Machine-learning estimates for real and hypothetical materials (not first-principles results)

ML-r2SCAN shifted to the HSE06 gap run on Be2PdO3 (P42/mmc, #131) finished: direct absorption at 589 nm = 0 per μm
ML-r2SCAN+U shifted to the HSE06 gap run on Tl2SrTiF8 (I-4) finished: direct absorption at 589 nm = 0 per μm
ML-r2SCAN+rVV10 shifted to the HSE06 gap run on C12H22O4Pb (P-1, #2) finished: direct absorption at 589 nm = 0 per μm
ML-r2SCAN shifted to the HSE06 gap run on KGaH4 (Pnma, #62) finished: direct absorption at 589 nm = 0 per μm
ML-r2SCAN+rVV10 shifted to the HSE06 gap run on CaZrCl6 (C2/m) finished: direct absorption at 589 nm = 0 per μm
ML-r2SCAN+rVV10 shifted to the HSE06 gap run on C15H12F3N3 (P-1, #2) finished: direct absorption at 589 nm = 0 per μm
ML-r2SCAN shifted to the HSE06 gap run on AgWO3 (P21/c, #14) finished: direct absorption at 589 nm = 12 per μm
ML-r2SCAN shifted to the HSE06 gap run on SrBa2IrO6 (P21/c, #14) finished: direct absorption at 589 nm = 0 per μm
ML-r2SCAN shifted to the HSE06 gap run on ZnBe2Se2S (Imm2) finished: direct absorption at 589 nm = 0 per μm
ML-r2SCAN+U+rVV10 shifted to the HSE06 gap run on WBrF3 (P-1, #2) finished: direct absorption at 589 nm = 0 per μm
ML-r2SCAN shifted to the HSE06 gap run on OsBeSi (I4mm, #107) finished: direct absorption at 589 nm = 0 per μm
ML-r2SCAN+rVV10 shifted to the HSE06 gap run on Nb5V7O30 (Pm) finished: direct absorption at 589 nm = 0 per μm
ML-r2SCAN shifted to the HSE06 gap run on La3Mg2SbO9 (P21/c) finished: direct absorption at 589 nm = 0 per μm
ML-r2SCAN shifted to the HSE06 gap run on Ac2AsH2Br (P-3m1, #164) finished: direct absorption at 589 nm = 0 per μm
ML-r2SCAN shifted to the HSE06 gap run on Cs4Ba2Al3ZnPb3F24 (Pca21, #29) finished: direct absorption at 589 nm = 0 per μm
ML-r2SCAN+rVV10 shifted to the HSE06 gap run on Cs2KInI4 (P2/m) finished: direct absorption at 589 nm = 0 per μm